Surrogate-model predictions

| Compound | Symmetry | System | Functional | Binding energy (attraction positive) for In_Hf(0) + P_Zr(+1) → In_Hf–P_Zr(+1) [eV] |
|---|---|---|---|---|
| HfZrO4 | Pc | substitutional P on the Zr site next to one In atom in place of a host Hf atom, an ordered alloy | ML-HSE06 | 0.54 |